Estimates only: a machine-learned model predicted what each named method would give, and no value below is a calculation or measurement. Some random noise has been added.

Checked the ML-DFT (r2SCAN) relaxed separation energy per unit area for the Rh(001)/SnO2(110) junction incorporating B at 1/3 monolayer coverage (remark: not checked against measurements) and got about 1.5 J/m².
The table lists the ML-DFT (r2SCAN) work of separation (relaxed separated slabs minus the joined interface, per unit area, with the impurity on its preferred side) for the interface between Bi(0001) and WO3(-101) containing C at 1 monolayer coverage (remark: not checked against measurements) as 0.1 J/m².
Modelling the Au(111)/BaWO4(001) interface with 9.5 S atoms per square nanometre (remark: this method failed a lab check: a work of adhesion's change between two substrates) with ML-r2SCAN+rVV10, one finds that the relaxed film-substrate work of separation is about 0.38 J/m².
What does ML-r2SCAN+rVV10 give for the work of separation (relaxed separated slabs minus the joined interface, per unit area, with the impurity on its preferred side) of the Ni(111)/LaInO3(100) junction incorporating 11.7 C atoms per square nanometre (remark: this method failed a lab check: a work of adhesion's change between two substrates)? 0.73 J/m².
ML-r2SCAN+rVV10 | an interface holding Mg at a coverage of 1.86 ML between Bi(0001) and tetragonal zirconia-structured ZrO2(101) (remark: this method failed a lab check: a work of adhesion's change between two substrates) | relaxed interfacial work of separation | 0.63 J/m²
In the case of a layer of Ca(111) on a substrate of ScB2(10-11) with a sheet density of 8.8e14 N atoms per cm² sandwiched between them (remark: not checked against measurements), the work of separation after relaxation from ML-DFT (r2SCAN) is about 3.0 J/m².
The entry for the interface between Cr(110) and Ta2C(0001) containing a sheet density of 3.3e14 P atoms per cm² (remark: this method has passed no lab check, and failed one on pairs that react) records the ML-r2SCAN+rVV10 relaxed adhesion energy (work per area to split the interface, minimized over which surface keeps the impurity) as about 3.7 J/m².
The ML-DFT (r2SCAN) work of separation after relaxation for a layer of Cr(110) on a substrate of YSi(111) with C at an areal density of 9.6 nm^-2 sandwiched between them (remark: not checked against measurements) is 2.76 J/m².
We report the ML-r2SCAN+rVV10 relaxed interfacial work of separation for CoAl(110) on C54-structured TiSi2(111) with 1.1e15 C atoms per square centimetre where the two meet (remark: this method has passed no lab check, and failed one on pairs that react) as 2.4 J/m².
In the case of the CuPd(110)-on-MgF2(101) interface carrying 3.0e14 S atoms per square centimetre (remark: this method failed a lab check: a work of adhesion's change between two substrates), the separation energy per unit area (after relaxation, impurity kept on the side that minimizes the energy) from ML-r2SCAN+rVV10 is 0.51 J/m².
The ML-r2SCAN+rVV10 interfacial work of separation (both surfaces relaxed, impurity retained by the one that binds it more strongly) for the Au(001)/bixbyite-structured In2O3(110) boundary decorated with H at 1 monolayer coverage (remark: this method failed a lab check: a work of adhesion's change between two substrates) is 0.2 J/m².
The value we adopt for the ML-r2SCAN+rVV10 work of adhesion (energy per area to part the interface into relaxed surfaces, leaving the impurity where the energy is lower) of the Cd(0001)/CaO(110) interface with a sheet density of 1.2e15 Si atoms per cm² (remark: this method failed a lab check: a work of adhesion's change between two substrates) is 1.0 J/m².
